1. Ba₂Ir₄AgBi₃ (space group #115): ML-r2SCAN+rVV10 ω_p,max 3.32 eV
2. PtGe4 (space group I4/mmm): ML-r2SCAN ω_p,max 6.94 eV
3. NiNb₂Ge (space group #63): ML-r2SCAN ω_p,max 3.93 eV
4. PdZr₃S₆ (space group #163): ML-r2SCAN ω_p,max 1.31 eV
5. Y₂Pd₆Al (space group #166): ML-r2SCAN ω_p,max 4.68 eV
6. Nb₃MoMn₈ (space group #1): ML-r2SCAN ω_p,max 1.56 eV
7. CaSc₄Zn₂Fe₂Pd₄ (space group #164): ML-r2SCAN ω_p,max 2.96 eV
8. La3RhPd2 (space group Cmmm): ML-r2SCAN ω_p,max 4.61 eV
9. CrGeSe₄ (space group #194): ML-r2SCAN+rVV10 ω_p,max 2.53 eV
10. Si2Hf3Ag2 (space group Cmmm): ML-r2SCAN ω_p,max 3.71 eV
11. MgRuPt₆ (space group #123): ML-r2SCAN ω_p,max 4.77 eV
12. Si₄CuRu₂ (space group #166): ML-r2SCAN ω_p,max 6.09 eV